Approximate values from a learned model for known or invented materials (not calculations)

With ML-hybrid DFT (HSE06), we obtain for Al on Zn's site in Cu2ZnSnSeS3 [P1] (remark: further charges may be stable) a transition level above valence band (0/-1) of 1.25 eV.
Calculations on a F(O) center in PtP2O6 [Pmna, orthorhombic] with ML-hybrid DFT (HSE06) (remark: further charges may be stable) yield a transition level above valence band (0/-1) of 2.27 eV.
Calculations on a H(i) center in Sc2Mo3O12 [Pba2, orthorhombic] with ML-r²SCAN with HSE06 band edges (remark: further charges may be stable) yield a transition level above valence band (0/-1) of 4.71 eV.
With ML-DD-RSH-CAM, we obtain for Se on S's site in Ca5SeS4 [C2/m] (remark: further charges may be stable) a transition level above valence band (0/-1) of 4.02 eV.
Calculations on a La(Ca) center in Ca2SnO4 [Pbam, orthorhombic] with ML-r²SCAN with HSE06 band edges (remark: further charges may be stable) yield a transition level above valence band (0/-1) of 4.43 eV.
Calculations on a N(i) center in AlN [P6_3mc, hexagonal] with ML-r²SCAN with HSE06 band edges (remark: further charges may be stable) yield a transition level above valence band (0/-1) of 2.92 eV.
With ML-hybrid DFT (HSE06), we obtain for a Sn(As) center in Ti2RhIrAs2 [Pm, monoclinic] (remark: further charges may be stable) a transition level above valence band (0/-1) of 0.01 eV.
Calculations on a V(Na) center in NaLi2TlCd4Co2S8 [P-3m1, trigonal] with ML-r²SCAN+rVV10 with HSE06 band edges (remark: further charges may be stable) yield a transition level above valence band (0/-1) of 0.31 eV.